Machine-learning estimates, not calculations

Crystal  Symmetry  Case  Functional  Remark  Trap level Et − Ev (1+/1-) [eV]
diamond-cubic Ge  #227  substitutional phosphorus impurity complexed with a substitutional sulfur impurity  surrogate HSE06  shallow levels aren't counted  0.74